Surrogate-model predictions

## Fm-3m Cu(100) on P21/m NbSe3(001)
surrogate r²SCAN+rVV10 results
ideal work of separation: 1.5 J/m^2

## Fm-3m TbAs(100) on Cmcm LaRh(111)
surrogate r²SCAN+rVV10 results
ideal work of separation: 1.6 J/m^2

## Zr(0001) on VN(001) (rock salt structure)
surrogate r²SCAN+rVV10 results
remark: this method has passed no lab check, and failed one on pairs that react
ideal work of separation: 3.6 J/m^2

## Cu$_3$Sn(100) covered by Pd$_7$Se$_4$(010)
surrogate r²SCAN+rVV10 results
ideal work of separation: 2.2 J/m^2

## TiIr$_3$(110) covered by α-W(100)
surrogate r²SCAN+rVV10 results
ideal work of separation: 5.9 J/m^2

## GaS(0001) covered by TiN(100)
surrogate r²SCAN+rVV10 results
remark: this method failed a lab check: work of separation
ideal work of separation: 0.7 J/m^2

## Fm-3m Pb(111) on Fm-3m CaS(100)
surrogate r²SCAN+rVV10 results
remark: this method failed a lab check: work of separation
ideal work of separation: 0.4 J/m^2

## Pb$_2$OClF(010) covered by LiOH(001)
surrogate r²SCAN+rVV10 results
ideal work of separation: 0.2 J/m^2

## AlTi$_4$N$_3$(0001) covered by Ru$_4$Si$_3$(010)
surrogate r²SCAN+rVV10 results
ideal work of separation: 5.3 J/m^2

## Mg$_2$Sn(111) covered by GaS(0001)
surrogate r²SCAN+rVV10 results
ideal work of separation: 0.4 J/m^2

## Ta$_5$B$_6$(010) covered by IrO$_2$(100)
surrogate r²SCAN+rVV10 results
ideal work of separation: 4.1 J/m^2

## Ti$_2$O(10$\bar{1}$0) covered by Mo$_2$C(010)
surrogate r²SCAN+rVV10 results
ideal work of separation: 5.3 J/m^2

## P-6m2 NbN(10-10) on Im-3m Nb(110)
surrogate r²SCAN+rVV10 results
ideal work of separation: 4.1 J/m^2

## SrCN$_2$(11$\bar{2}$0) covered by InGaP$_2$(100) [zincblende (110)]
surrogate r²SCAN+rVV10 results
ideal work of separation: 0.8 J/m^2

## Ni(111) on B-terminated NbB$_2$(0001) (aluminium diboride type)
surrogate r²SCAN+rVV10 results
remark: this method has passed no lab check, and failed one on pairs that react
ideal work of separation: 4.7 J/m^2

## rhombohedral MoS$_2$(0001) covered by TaB(010)
surrogate r²SCAN+rVV10 results
remark: this method failed a lab check: work of separation
ideal work of separation: 1.9 J/m^2

## Pd$_7$Se$_4$(010) covered by ScRh$_3$(100)
surrogate r²SCAN+rVV10 results
ideal work of separation: 3 J/m^2

## FeS$_2$(100) covered by Pt$_2$Ge(10$\bar{1}$0)
surrogate r²SCAN+rVV10 results
remark: this method failed a lab check: work of separation
ideal work of separation: 1.6 J/m^2

## hexagonal WC(11-20)/cubic K2PtCl6(100) stack
surrogate r²SCAN+rVV10 results
remark: this method failed a lab check: work of separation
ideal work of separation: 0.9 J/m^2

## F-43m BAs(110) on I4/mcm TlInTe2(100)
surrogate r²SCAN+rVV10 results
ideal work of separation: 0.4 J/m^2

## I4/mmm MoSi2(001) on Cmc21 K2S3(110)
surrogate r²SCAN+rVV10 results
remark: this method failed a lab check: work of separation
ideal work of separation: 0.6 J/m^2

## P63/mmc Pt2B(10-10) on Fd-3m Ti2C(111)
surrogate r²SCAN+rVV10 results
ideal work of separation: 5.6 J/m^2

## CdSnAs$_2$(110) covered by VB$_2$(10$\bar{1}$2)
surrogate r²SCAN+rVV10 results
remark: this method failed a lab check: work of separation
ideal work of separation: 2.3 J/m^2

## tetragonal MoO$_2$(100) covered by Cu$_2$GeTe$_3$(101)
surrogate r²SCAN+rVV10 results
ideal work of separation: 0.6 J/m^2

## TaIr$_3$(111) covered by Ti$_2$AlN(0001)
surrogate r²SCAN+rVV10 results
ideal work of separation: 5.8 J/m^2

## Pnma BaCu2S2(001) on Imm2 SrSi6N8(010)
surrogate r²SCAN+rVV10 results
ideal work of separation: 1.4 J/m^2

## LiH(100) covered by TlInS$_2$(10$\bar{1}$2)
surrogate r²SCAN+rVV10 results
ideal work of separation: 0.4 J/m^2

## WB$_2$(0001) covered by LaRu$_2$(111)
surrogate r²SCAN+rVV10 results
ideal work of separation: 4.2 J/m^2

## P-3m1 Ho2O2Se(01-11) on Pnma CuSbS2(100)
surrogate r²SCAN+rVV10 results
ideal work of separation: 0.7 J/m^2

## Zr(0001) on N-ended Ta2N(−12−11) (ε-Fe2N structure)
surrogate r²SCAN+rVV10 results
remark: this method has passed no lab check, and failed one on pairs that react
ideal work of separation: 4.7 J/m^2

## Pb$_2$OClF(010) covered by Fe(100)
surrogate r²SCAN+rVV10 results
remark: this method failed a lab check: work of separation
ideal work of separation: 0.7 J/m^2

## LiPd(0001) covered by IrGe(011)
surrogate r²SCAN+rVV10 results
ideal work of separation: 2.5 J/m^2